ML-r²SCAN with HSE06's shift gives non-crystalline 85.7SiO2–7.4Al2O3–6.9Y2O3 (mol%) (remark: a learned potential made the glass; this method failed a lab check) a n (λ = 633 nm) of 1.547.
ML-r²SCAN with HSE06's shift gives non-crystalline 79.6TiO2–7.5Y2O3–12.9ZrO2 (mol%) (remark: a learned potential made the glass; this method failed a lab check) a n (λ = 633 nm) of 2.331.
ML-r²SCAN with HSE06's shift gives non-crystalline 51HfO2–36ZrO2–13TiO2 (mol%) (remark: a learned potential made the glass; this method failed a lab check) a n (λ = 633 nm) of 2.167.
ML-r²SCAN with HSE06's shift predicts that non-crystalline 54.2In2O3–33.3TeO2–12.5Y2O3 (mol%) (remark: a learned potential made the glass; this method failed a lab check) has a n (λ = 633 nm) of 2.085.
ML-r²SCAN with HSE06's shift gives non-crystalline Al0.74W0.26O0.887N0.669 (remark: a learned potential made the glass; this method failed a lab check) a n (λ = 633 nm) of 2.068.
ML-r²SCAN with HSE06's shift gives non-crystalline 63SiO2–37PbO (mol%) (remark: a learned potential made the glass; this method failed a lab check) a n (λ = 633 nm) of 1.797.
ML-r²SCAN with HSE06's shift gives non-crystalline 61.9In2O3–30.5SnO2–7.6Ta2O5 (mol%) (remark: a learned potential made the glass; this method failed a lab check) a n (λ = 633 nm) of 2.111.
ML-r²SCAN with HSE06's shift gives non-crystalline 62.8TiO2–16.3Sc2O3–20.9SiO2 (mol%) (remark: a learned potential made the glass; this method failed a lab check) a n (λ = 633 nm) of 2.137.